Estimated by a model fitted to DFT

Q: What does surrogate r²SCAN+rVV10 give for hexagonal Y₅Si₃(101̄0)/orthorhombic ZnSb(010) (remark: this method failed a lab check: work of separation)?
A: The work of separation is 2.31 J/m².

Q: What does surrogate r²SCAN+rVV10 give for tetragonal MoSi₂(101)/cubic GeTe(100) (remark: this method failed a lab check: work of separation)?
A: The work of separation is 1.5 J/m².

Task: estimate the surrogate r²SCAN+rVV10 result for hexagonal C(0001)/rhombohedral InF₃(011̄2) (remark: this method failed a lab check: work of separation).
Answer: work of separation 0.24 J/m²

Q: What does surrogate r²SCAN+rVV10 give for orthorhombic CuSe₂(001)/tetragonal Dy₂O₂Te(101) (remark: this method failed a lab check: work of separation)?
A: The work of separation is 0.73 J/m².

Q: What does surrogate r²SCAN+rVV10 give for P63/mmc Be(10-10) on P63/mmc AuSn(0001)?
A: The work of separation is 2.54 J/m².

Q: What does surrogate r²SCAN+rVV10 give for hexagonal La(0001)/cubic Nb₃Ge(111)?
A: The work of separation is 2.81 J/m².

Task: estimate the surrogate r²SCAN+rVV10 result for Zr(0001) deposited on SiO₂(110) (rutile type) (remark: this method failed a lab check: a work of adhesion's change between two substrates).
Answer: work of separation 2.32 J/m²

Q: What does surrogate r²SCAN+rVV10 give for tetragonal AgGaS₂(101)/orthorhombic Ca₂SnO₄(111)?
A: The work of separation is 1.27 J/m².

Task: estimate the surrogate r²SCAN+rVV10 result for cubic InTe(100)/tetragonal Ag₂BaGeS₄(001) (remark: this method failed a lab check: work of separation).
Answer: work of separation 0.39 J/m²

Q: What does surrogate r²SCAN+rVV10 give for monoclinic NbAs₂(001)/orthorhombic BaGeO₃(001) (remark: this method failed a lab check: work of separation)?
A: The work of separation is 1.3 J/m².

Task: estimate the surrogate r²SCAN+rVV10 result for tetragonal Ni₂B(110)/trigonal Te(101̄0) (remark: this method failed a lab check: work of separation).
Answer: work of separation 2.65 J/m²

Task: estimate the surrogate r²SCAN+rVV10 result for orthorhombic TiB(001)/SnSe(010) (Cmcm) (remark: this method failed a lab check: work of separation).
Answer: work of separation 2.31 J/m²

Q: What does surrogate r²SCAN+rVV10 give for tetragonal ZrH₂(112)/orthorhombic LaRh(010)?
A: The work of separation is 1.89 J/m².

Task: estimate the surrogate r²SCAN+rVV10 result for tetragonal Zr₃Te(100)/tetragonal TiAl(110).
Answer: work of separation 2.74 J/m²

Q: What does surrogate r²SCAN+rVV10 give for P6/mmm AlB2(10-12) on Pm-3m HoHg(110)?
A: The work of separation is 2.67 J/m².

Task: estimate the surrogate r²SCAN+rVV10 result for tetragonal Hf₅Te₄(110)/tetragonal CuGaS₂(110) (remark: this method failed a lab check: work of separation).
Answer: work of separation 0.8 J/m²

Task: estimate the surrogate r²SCAN+rVV10 result for orthorhombic Ba₂ZnBi₂(010)/orthorhombic CsCuO(100).
Answer: work of separation 0.53 J/m²

Task: estimate the surrogate r²SCAN+rVV10 result for tetragonal CdSnP₂(110)/monoclinic SrBi₂O₄(100).
Answer: work of separation 0.54 J/m²

Q: What does surrogate r²SCAN+rVV10 give for tetragonal Pt₂Si(100)/orthorhombic Ba₂PdF₆(100) (remark: this method failed a lab check: work of separation)?
A: The work of separation is 0.74 J/m².

Task: estimate the surrogate r²SCAN+rVV10 result for P63/mmc PdTe(0001) on P-3m1 Pr2O2S(0001) (remark: this method failed a lab check: work of separation).
Answer: work of separation 0.98 J/m²

Task: estimate the surrogate r²SCAN+rVV10 result for Ag(001) deposited on aluminium diboride-structured YB₂(101̄1) (remark: this method has passed no lab check, and failed one on pairs that react).
Answer: work of separation 2.03 J/m²

Task: estimate the surrogate r²SCAN+rVV10 result for cubic PdCu₃(100)/cubic Pt(111).
Answer: work of separation 4.06 J/m²

Task: estimate the surrogate r²SCAN+rVV10 result for orthorhombic RuB₂(100)/cubic Na(110).
Answer: work of separation 1.75 J/m²

Task: estimate the surrogate r²SCAN+rVV10 result for Fm-3m Co2MnSi(110) on Fm-3m TaN(100).
Answer: work of separation 3.02 J/m²

Task: estimate the surrogate r²SCAN+rVV10 result for tetragonal Pt₂Si(101)/tetragonal YVO₄(100) (remark: this method failed a lab check: work of separation).
Answer: work of separation 0.69 J/m²

Q: What does surrogate r²SCAN+rVV10 give for hexagonal ZrB₂(112̄0)/monoclinic LuNbO₄(010) (remark: this method failed a lab check: work of separation)?
A: The work of separation is 1.49 J/m².

Task: estimate the surrogate r²SCAN+rVV10 result for Li(110) deposited on ruthenium diboride-structured OsB₂(110) (remark: this method has passed no lab check, and failed one on pairs that react).
Answer: work of separation 2.7 J/m²

Task: estimate the surrogate r²SCAN+rVV10 result for rhombohedral PdCoO₂(011̄5)/trigonal Ti₂O(011̄1).
Answer: work of separation 4.11 J/m²

Q: What does surrogate r²SCAN+rVV10 give for Cu(111) on BiOCl(001) (matlockite structure) (remark: this method failed a lab check: a work of adhesion's change between two substrates)?
A: The work of separation is 0.44 J/m².

Task: estimate the surrogate r²SCAN+rVV10 result for cubic YbHg(110)/cubic VTc(111).
Answer: work of separation 2.79 J/m²

Task: estimate the surrogate r²SCAN+rVV10 result for monoclinic Hf₂Te(100)/cubic Cu(110).
Answer: work of separation 2.28 J/m²

Task: estimate the surrogate r²SCAN+rVV10 result for hexagonal Pt₂Si₃(0001)/trigonal Ba₃MgNb₂O₉(112̄0) (remark: this method failed a lab check: work of separation).
Answer: work of separation 1.3 J/m²